According to ML-r2SCAN+rVV10, BaSn2As6S12 (C2, no. 5) has a shear modulus of 11.2 GPa.
According to ML-DFT (r2SCAN), Ca4Al2GaB2Pt13 (I4mm) has a shear modulus of 59 GPa.